CoNiB2 in P21/m, (001) surface / ML-RPBE / ΔE_ads(OH) at the RPBE level -0.28 eV
NaSiNbO5 in C2/c, neutral vacant O site (Va_O), O-rich / ML-r2SCAN / defect formation enthalpy ΔHf 5.77 eV
amorphous Ge40Ga14As5Se41 / ML-r2SCAN (remark: a learned potential made the glass) / static dielectric constant ε0 19.3
Cs2MgAl3Ga2Te4P3 in C2/c / ML-r2SCAN+rVV10 / CBM effective mass 0.46 m₀
Ba3Dy8ZnO16 in R3m / ML-r2SCANh / ion-clamped dielectric constant 3.70
PbW2GaAl3O11 in P63mc, temperature: 300 / ML-r2SCAN / isotopically pure average lattice thermal conductivity at 300 K (r2SCAN, BTE) 3.9 W m⁻¹ K⁻¹
Ba2As2SeO9 in P-1 / ML-r2SCAN / shear modulus G 20.3 GPa
CoMnAlO4 in P4122 / ML-HSE06 / predicted band gap 2.14 eV